ML estimates:

We ran ML-DFT-r2SCAN on LaZn$_4$Pd$_2$ (P$\bar{3}$m1) and found that its predicted band-gap energy is 0.00 eV.